# ML estimates for materials that may not exist

[ML-r2SCAN meta-GGA] ZrGaAl (space group Cmcm): rms Fermi velocity = 5.73 ×10⁵ m/s
[ML-r2SCAN+rVV10] PtAl(100)/LuTaO₄(111̄) interface: shortest distance across = 1.81 Å
[ML-r2SCAN meta-GGA] Hf11Pd4Ru8 (space group P4/mmm): rms Fermi velocity = 4.60 ×10⁵ m/s
[ML-r2SCAN meta-GGA] Ca₃Ge₂O₇ (space group Cmc2₁), absolute temperature 300 K: lattice thermal diffusivity = 1.87 mm²/s
[ML-r2SCAN with HSE06 band edges] BGO (space group I4̄3d), N(O), at the defect's most favorable μ limit (remark: further charges may be stable): formation energy with Fermi level at valence band top (charge -1) = 4.95 eV
[ML-r2SCAN meta-GGA] Ag₃₆Sn₃Bi₉BIr₂ (space group C2/m): interband ε2 (0.75 eV) = 70
[ML-r2SCAN shifted to the HSE06 gap] NaCaGdH₆ (space group P3): onset of direct absorption at 1 per μm = 4.38 eV
[ML-r2SCAN meta-GGA] Sr₃LaS₂W₂O₁₂ (space group Pm), neutral V(O): change of the net moment by a vacancy = 0.004 μB